| Formula | Space group | Theory | Refractive index at long wavelengths |
|---|---|---|---|
| C11H11ClS2O4 | P21, #4 | ML-r2SCAN+rVV10 shifted to the HSE06 gap | 1.8 |
| Ga5Bi3S12 | Ia-3d, #230 | ML-r2SCAN shifted to the HSE06 gap + spin-orbit coupling | 3.0 |
| Ca2ScCrO5 | P1 | ML-r2SCAN+rVV10 shifted to the HSE06 gap | 2.0 |
| Cd2Mg3Sr4Cl18 | I-42m, #121 | ML-r2SCAN+rVV10 shifted to the HSE06 gap | 1.7 |
| S10H10Cu3N4O12 | P21/c, #14 | ML-r2SCAN+rVV10 shifted to the HSE06 gap | 1.9 |
| MgPb6Nb4S18 | P3 | ML-r2SCAN+U shifted to the HSE06 gap | 3.0 |
| ordered Cs0.6Rb0.4H2SeI | P1, #1 | ML-r2SCAN+rVV10 shifted to the HSE06 gap | 1.8 |
| Co2C4N2H4SBr2 | P-1 | ML-r2SCAN+rVV10 shifted to the HSE06 gap | 2.0 |
| Si12H44Cl6P6O4 | P-1, #2 | ML-r2SCAN+rVV10 shifted to the HSE06 gap | 1.7 |
| Na2BiTbSe4 | P2/m | ML-r2SCAN shifted to the HSE06 gap | 2.7 |
| Zn3Ca3SrBaO8 | P21/m, #11 | ML-r2SCAN+rVV10 shifted to the HSE06 gap | 1.9 |
| BiY2AcSe5O10 | Cm, #8 | ML-r2SCAN shifted to the HSE06 gap + spin-orbit coupling | 2.2 |
| H23C14BrN6O4 | Imm2 | ML-r2SCAN+rVV10 shifted to the HSE06 gap | 1.7 |
| C14H10N4 | P-1, #2 | ML-r2SCAN+rVV10 shifted to the HSE06 gap | 1.9 |
| ReCsF5 | C2/c, #15 | ML-r2SCAN shifted to the HSE06 gap | 1.53 |
| MgGe2F6 | C2/m, #12 | ML-r2SCAN+rVV10 shifted to the HSE06 gap | 1.6 |
| La6Ge2RuTe14 | P3, #143 | ML-r2SCAN shifted to the HSE06 gap | 3.2 |
| C6H3Cl2OAl | P21/c | ML-r2SCAN+rVV10 shifted to the HSE06 gap | 1.8 |
| Rb2AgSe3O9F3 | P21 | ML-r2SCAN shifted to the HSE06 gap | 1.6 |
| Sc2UOS6Cl6 | P-1, #2 | ML-r2SCAN+rVV10 shifted to the HSE06 gap | 2.0 |
| As12H8N2O4Pd | P21/c | ML-r2SCAN+rVV10 shifted to the HSE06 gap | 2.4 |
| ZrMgSr2O5 | Cmc21, #36 | ML-r2SCAN shifted to the HSE06 gap | 1.9 |
| RaSr3F8 | I41/amd, #141 | ML-r2SCAN shifted to the HSE06 gap + spin-orbit coupling | 1.48 |
| C16F10TlN6S2 | P-1, #2 | ML-r2SCAN+rVV10 shifted to the HSE06 gap | 2.1 |
| Cs2H3FeO4 | Ibam, #72 | ML-r2SCAN+U shifted to the HSE06 gap | 1.7 |
| ZnPtF6 | P-31c | ML-r2SCAN shifted to the HSE06 gap | 1.7 |
| Li7TaO6 | R3 | ML-r2SCAN shifted to the HSE06 gap | 1.8 |
| Tl2PPb2CS8 | Pnma, #62 | ML-r2SCAN+rVV10 shifted to the HSE06 gap | 2.6 |
| CaNiP2O8 | C2/m, #12 | ML-r2SCAN+U shifted to the HSE06 gap | 2.2 |
| Zn2Ga2P2H2O11 | C2 | ML-r2SCAN shifted to the HSE06 gap | 1.6 |
| PdBaLiF6 | R-3, #148 | ML-r2SCAN shifted to the HSE06 gap | 1.6 |
| CsGeF3 | R-3, #148 | ML-r2SCAN+rVV10 shifted to the HSE06 gap | 1.6 |